ZnCr2F12 in P-1, (110) surface, from the bulk band edges; ML-HSE06; electron affinity χ: 8.0 eV
lithium zinc titanium fluoride LiZnTiF7 in R3, (01-12) surface plane, from the bulk band edges; ML-HSE06; electron affinity χ: 4.7 eV